Surrogate-model predictions for possibly hypothetical materials (not first-principles results).

Calculations on 3C-Ag(111) grown on tetragonal BaWO4(101), coincidence cell 2 with ML-r²SCAN+rVV10 (remark: this method failed a lab check) yield a work per unit area to separate the interface into two free surfaces of 0.40 J m-2. Calculations on amorphous GeTe (atomic ratio Ge:Te = 54:46) with ML-r²SCAN+D3 (remark: a learned potential made the glass) yield a formation energy per atom of 0.06 eV atom⁻¹. Calculations on VB2O4 in C2/c with ML-r²SCAN+U yield an estimated E_gap of 3.55 eV. With ML-r²SCAN+rVV10, we obtain for Ba12RhPt5 in C2/m an estimated E_gap of 0.00 eV. With ML-r²SCAN, we obtain for hexagonal YbTaB4 (10-12) in P6/mmm, #191 a surface formation energy of 2.61 J m-2. Calculations on TiN(001) on YVO4(100) (zircon structure) with ML-r²SCAN+rVV10 (remark: this method failed a lab check) yield a reversible work per unit area to separate the interface into two free surfaces of 0.93 J m-2. With ML-r²SCAN+U, we obtain for rhombohedral CoPaF6 in R-3, #148 a hole effective mass mh* of 35 m₀. With ML-r²SCAN with hybrid band edges, we obtain for a-Si0.7Zr0.3O2/GaN (remark: a learned potential made the glass; this method failed a lab check) a conduction band discontinuity (Si0.7Zr0.3O2 relative to GaN) of 3.18 eV. With ML-HSE, we obtain for hexagonal Sc8VP3O20 in P-6c2, #188 an E_f of -3.26 eV atom⁻¹. With ML-r²SCAN, we obtain for tetragonal DyAlO3 in I4/mcm, #140 a hole effective mass mh* of 1.51 m₀. Calculations on rhombohedral Y6UO12 (10-11) in R-3, #148 with ML-r²SCAN yield an E_vac − E_VBM of 5.69 eV. With ML-DD-RSH-CAM, we obtain for V_O in orthorhombic AcGdO2Se in Cmc2_1, #36 (remark: further charges may be stable) an acceptor ionization energy (0/−) of 3.75 eV.